At the ML-HSE06 hybrid DFT level, Be3Ga4AlSi3BN12 (space group Pc, monoclinic) shows an energy of formation of -1.01 eV per atom.
At the ML-r2SCAN meta-GGA level, Mg2CaWO6 (space group R-3m, rhombohedral) shows an energy of formation of -2.76 eV per atom.
At the ML-r2SCAN meta-GGA level, NaScI4 (space group P2/c, monoclinic) shows an energy of formation of -1.45 eV per atom.
At the ML-r2SCAN+rVV10 level, HfInN2 (space group I-42d, tetragonal) shows an energy of formation of -0.86 eV per atom.
According to ML-r2SCAN meta-GGA, Ca3In4Ge2 (space group P-62m) has an energy of formation of -0.52 eV per atom.
According to ML-r2SCAN+rVV10, Y5BiTe5 (space group C2/m, monoclinic) has an energy of formation of -1.58 eV per atom.
At the ML-r2SCAN meta-GGA level, In2TiWB4O6N4 (space group P312) shows an energy of formation of -1.93 eV per atom.
According to ML-r2SCAN meta-GGA, Ba2WO5 (space group C2, monoclinic) has an energy of formation of -2.89 eV per atom.
According to ML-r2SCAN meta-GGA, Zr2AuGa (space group P4/mmm, tetragonal) has an energy of formation of -0.56 eV per atom.
At the ML-r2SCAN meta-GGA level, Mg8In5Sn (space group I-4, tetragonal) shows an energy of formation of -0.07 eV per atom.
According to ML-r2SCAN meta-GGA, SrAl2Bi2O7 (space group R-3, rhombohedral) has an energy of formation of -2.45 eV per atom.
According to ML-r2SCAN meta-GGA, Na2Cr2SiS6 (space group C2/m, monoclinic) has an energy of formation of -1.13 eV per atom.
At the ML-r2SCAN meta-GGA level, RbBa2La2Ag2H5S4 (space group Ccce, orthorhombic) shows an energy of formation of -1.25 eV per atom.
At the ML-r2SCAN+rVV10 level, FrTl2Cl3 (space group I4/mmm, tetragonal) shows an energy of formation of -1.54 eV per atom.
At the ML-r2SCAN+rVV10 level, Zr2Ga2AsSe3 (space group P4/nmm, tetragonal) shows an energy of formation of -1.02 eV per atom.
At the ML-r2SCAN meta-GGA level, NiAg2PbF6 (space group R3m) shows an energy of formation of -1.87 eV per atom.